Machine-learning estimates for possibly hypothetical materials (not first-principles results).

Q: What does ML-DFT-r2SCAN give for monoclinic BaTh4(AsO4)6 (C2)?
A: The predicted electronic band gap is 4.87 eV.